Surrogate-model predictions

ML-HSE06 predicts that the Ti_Si-Be_i pair in β-Si3N4 (space group P63/m) has a defect-pair binding energy for Ti_Si(0) + Be_i(0) → Ti_Si–Be_i(0) of 1.74 eV.
ML-estimated HSE06 gives a nearest-neighbor pair of an extra, interstitial Cu atom and Mn at an Al site in α-Al2O3 a binding energy (positive if they attract) (Mn_Al(-1) + Cu_i(0) → Mn_Al–Cu_i(-1)) of 1.9 eV.
ML-HSE06 gives a complex of a Cl_Si substitution and Sc substituting for Si in 4H-SiC a fixed-charge binding energy (q = +2) of 1.55 eV.
estimated HSE06 predicts that Fe on Ga's site next to interstitial Ni in zinc-blende GaSb (space group F-43m) (remark: shallow levels aren't counted) has a 0/-1 level relative to the VBM of 0.07 eV.